ML estimates for real and hypothetical materials (not calculations).

## triclinic Ga3Si2Ag3Au3Se11 (P-1)
ML-r²SCAN+rVV10 results
electron effective mass: 0.38 m_e

## monoclinic Sr3Mn6Fe2CuO18 (P21/c)
ML-r²SCAN+U results
electron effective mass: 4.3 m_e

## AgZn2TlS4 (I-4), carriers: electrons
ML-HSE06 with spin-orbit coupling where it matters, over all directions results
electron effective mass: 0.176 m_e

## cubic Sr2PbTiO6 (Fm-3m)
ML-r²SCAN, without spin-orbit coupling, over all directions results
electron effective mass: 0.53 m_e

## monoclinic Rb6UCo2F13 (P21)
ML-r²SCAN+U results
electron effective mass: 9.3 m_e

## CuTi(CO3)(PO4) (R3m)
ML-r2SCAN results
electron effective mass: 7.8 m_e

## α-ZrNBr
ML-r²SCAN+rVV10 results
electron effective mass: 0.56 m_e

## orthorhombic Sr3SeO4I2 (Amm2)
ML-r2SCAN results
electron effective mass: 1.28 m_e

## monoclinic CaB2S3O13 (P21/m)
ML-r2SCAN results
electron effective mass: 0.65 m_e

## triclinic Pr3HgTe4At3Rh (P-1)
ML-r²SCAN+rVV10 results
electron effective mass: 1.19 m_e

## triclinic K2Mn(SeO4)2·2H2O (P-1)
ML-r²SCAN+U results
electron effective mass: 0.57 m_e

## rhombohedral Zn8PNO4F2 (R3m)
ML-r2SCAN results
electron effective mass: 0.240 m_e

## monoclinic Al2TaO5 (P21/c)
ML-r²SCAN+rVV10 results
electron effective mass: 2.51 m_e

## hexagonal CaInPTe (P63mc)
ML-r²SCAN+rVV10 results
electron effective mass: 0.222 m_e

## tetragonal ordered In2Se1.5S1.5 (I41md)
ML-r2SCAN results
electron effective mass: 0.230 m_e

## monoclinic HfPb2F8 (C2/m)
ML-r²SCAN+rVV10 results
electron effective mass: 1.17 m_e

## Li5Se6S9I5 (P312)
ML-r²SCAN+rVV10 results
electron effective mass: 0.75 m_e

## monoclinic Ag3AsTe2S2 (C2)
ML-r²SCAN+rVV10 results
electron effective mass: 0.224 m_e

## triclinic C25H28N2O12S2 (P1)
ML-r²SCAN+rVV10 results
electron effective mass: 11.1 m_e

## orthorhombic FrZn2F5 (Imma)
ML-r2SCAN results
electron effective mass: 0.43 m_e

## tetragonal Ag2BaO4 (I41/a)
ML-r2SCAN results
electron effective mass: 4.7 m_e

## orthorhombic LiSi2UTe5 (Cmc21)
ML-r²SCAN+rVV10 results
electron effective mass: 2.9 m_e

## EuCoFeF6 (P42nm)
ML-r²SCAN+U results
electron effective mass: 9.7 m_e

## Ca7ZnSiAs14O45 (Pmc21)
ML-r2SCAN results
electron effective mass: 0.52 m_e

## triclinic CsYCuCl6 (P1)
ML-r²SCAN+rVV10 results
electron effective mass: 15.8 m_e

## Cs2Y6Te14PdPb3 (P1)
ML-r²SCAN+rVV10 results
electron effective mass: 1.83 m_e

## CrP4O12 (C2/c)
ML-r²SCAN+U results
electron effective mass: 8.6 m_e

## orthorhombic InAsS3 (Pnma)
ML-r²SCAN+rVV10 results
electron effective mass: 0.42 m_e

## monoclinic CsKAgNbS4 (C2/c)
ML-r²SCAN+rVV10 results
electron effective mass: 3.6 m_e

## orthorhombic Ba2SrSb2 (Ibam)
ML-r²SCAN+rVV10 results
electron effective mass: 0.46 m_e

## Sr2CuMg2As3 (P63/mmc)
ML-r2SCAN results
electron effective mass: 0.50 m_e

## triclinic C8H7BF4O2Si (P-1)
ML-r²SCAN+rVV10 results
electron effective mass: 4.7 m_e